crystal  space group  system  functional  remark  result
non-crystalline Ta41Te29S30  -  -  ML-r2SCAN+rVV10  a learned potential made the glass  formation energy -0.56 eV/atom
non-crystalline 58.9Al2O3-28Y2O3-13.1SiO2 (mol%)  -  -  ML-r2SCAN+rVV10  a learned potential made the glass  density 3.78 g/cm³
Mn  Fm-3m  Mg as a dilute alloying solute  ML-r²SCAN  -  heat of solution from its element 0.35 eV
Fm-3m Ca(111) on F-43m ZnSe(110)  -  -  ML-r2SCAN+rVV10 with HSE06 band edges  this method failed a lab check  electron barrier 0.41 eV
AgInAl4Te8  I4_1/a  at 300 K  ML-r2SCAN+rVV10  -  isotopically pure lattice thermal conductivity 1.18 W/(m K)
CoNb2O6  Pbcn  neutral Co vacancy, Co-rich  ML-r²SCAN  -  defect formation energy 4.40 eV
non-crystalline Ag16Ge8Te48S28  -  -  ML-r2SCAN+rVV10  a learned potential made the glass  formation energy 0.02 eV/atom
Cs2MnH9  P6_3/mmc  -  ML-r²SCAN  -  shear modulus 7.4 GPa
SrZrSe2  R-3m  -  ML-r²SCAN  -  shear modulus 36.1 GPa
SrCaAs2O7  P-1  -  ML-r²SCAN  -  energy of formation -2.30 eV per atom
crystalline MoZrN2 on amorphous ZrO2 with 7 O/nm² between them  -  -  ML-r²SCAN  a learned potential made the glass  unrelaxed work of separation 4.35 J/m²
LiSr2CuP2  P-6m2  copper diffusion via vacancies, ion charge: 2, path: the easiest  ML-r2SCAN on a learned potential's paths  -  migration barrier 1.36 eV